Task: estimate the ML-HSE06+SOC result for the InP/Al0.75In0.25As interface on a (001) Al0.9375Ga0.0625As substrate (remark: this method failed a lab check).
Answer: band offset VBM(InP) − VBM(In0.25Al0.75As) 0.01 eV

Task: estimate the ML-r2SCAN+rVV10 result for NaLiPtS3 (Cc).
Answer: bulk modulus K 49.5 GPa

Task: estimate the ML-r2SCAN+rVV10 result for amorphous Sn0.9Hf0.1O2 (remark: a learned potential made the glass).
Answer: dens. 6.85 g cm⁻³

Q: What does ML-r2SCAN+rVV10 give for Sb(01-12)/1L ZrS2?
A: The unrelaxed work of separation W_sep is 0.37 J/m2.

Task: estimate the ML-HSE06 result for Ca2Sc2O5 (P2).
Answer: estimated bandgap energy 5.24 eV

Task: estimate the ML-r2SCAN+rVV10 result for orthorhombic PtGe2(110) with a fcc Pt(111) overlayer (remark: this method failed a lab check).
Answer: interfacial work of separation 2.92 J/m2

Q: What does ML-r2SCAN+rVV10 give for Rb2MoO2Cl4 (C2/m)?
A: The modulus of rigidity (G) is 9.4 GPa.

Q: What does ML-r2SCAN give for amorphous Sn0.35In0.33Si0.32O1.835 (remark: a learned potential made the glass)?
A: The static relative permittivity εr is 11.2.